Surrogate-model predictions for real and hypothetical materials (not calculations).

We ran ML-r2SCAN meta-GGA on AlGaN2(0001) with a Ti3Sb overlayer and found that its interface energy is -1.1 J/m².

When O-terminated diamond(111) with a Ti3Pt5 overlayer is calculated with ML-r2SCAN meta-GGA, the interface energy is -4.5 J/m².

We ran ML-r2SCAN meta-GGA on Si(001) with a NbCrN overlayer, with Bi segregation and found that its interface energy is 0.9 J/m².

When SiGe(110) with a Nb3Pt overlayer is calculated with ML-r2SCAN meta-GGA, the interface energy is 0.5 J/m².

When ZnO(0001) with an YB12 overlayer is calculated with ML-r2SCAN meta-GGA, the interface energy is -2.0 J/m².

We ran ML-r2SCAN meta-GGA on V2AlC on ZnO(10-10) and found that its interface energy is -0.9 J/m².

We ran ML-r2SCAN meta-GGA on AlN(10-10) with an ErSb overlayer and found that its interface energy is 1.8 J/m².

When TiAl2 on GaSb(001) is calculated with ML-r2SCAN meta-GGA, the interface energy is 1.1 J/m².

We ran ML-r2SCAN meta-GGA on Si(111) with a VNi3 overlayer, with Sb segregation and found that its interface energy is 0.1 J/m².

We ran ML-r2SCAN meta-GGA on CdZnTe2(001) with a Ti2AlN overlayer and found that its interface energy is -0.4 J/m².

We ran ML-r2SCAN meta-GGA on V2B3 on GaP(110) and found that its interface energy is 1.7 J/m².

When H-terminated diamond(110) with a PtTe overlayer is calculated with ML-r2SCAN meta-GGA, the interface energy is -0.3 J/m².

We ran ML-r2SCAN meta-GGA on In2AsP(001) with a Zr3Si2 overlayer and found that its interface energy is -0.2 J/m².

We ran ML-r2SCAN meta-GGA on LaSi2 on GaN(000-1) and found that its interface energy is 0.5 J/m².

We ran ML-r2SCAN meta-GGA on TiIr3 on AlGaSb2(110) and found that its interface energy is 0.7 J/m².

We ran ML-r2SCAN meta-GGA on ZnTe(001) with an Au2Bi overlayer and found that its interface energy is 0.4 J/m².

When V3Pt on diamond(111) is calculated with ML-r2SCAN meta-GGA, the interface energy is 3.3 J/m².

When Ge(111) with a RhSi overlayer is calculated with ML-r2SCAN meta-GGA, the interface energy is 1.0 J/m².

When ZnO(000-1) with an YPt3 overlayer is calculated with ML-r2SCAN meta-GGA, the interface energy is -0.3 J/m².

When ScRh3 on GaAs(001) is calculated with ML-r2SCAN meta-GGA, the interface energy is -0.1 J/m².

We ran ML-r2SCAN meta-GGA on AlGaN2(0001) with a PdCoO2 overlayer and found that its interface energy is -2.4 J/m².

When 6H-SiC(0001) with a Zr6FeAl2 overlayer is calculated with ML-r2SCAN meta-GGA, the interface energy is 1.2 J/m².

When AlGaN2(0001) with an YIr overlayer is calculated with ML-r2SCAN meta-GGA, the interface energy is 0.9 J/m².

When NbCr2 on Si(001) is calculated with ML-r2SCAN meta-GGA, the interface energy is 0.5 J/m².